# Properties predicted by machine learning for real and hypothetical materials (not first-principles results)

At the ML-r2SCAN, quasi-harmonic to first order level, As₁₅SiTi₁₆ (space group No. 217) shows a r²SCAN orientation-averaged coefficient of linear thermal expansion at 300 K of 10 ×10⁻⁶ K⁻¹.